A fitted model's guesses for possibly hypothetical materials (not simulated directly).

crystal & symmetry & functional & estimated band gap with spin-orbit coupling [eV] \\
\hline
AuV$_{3}$Ir$_{12}$ & P4/mmm & ML-DFT (r2SCAN) & 0.0 \\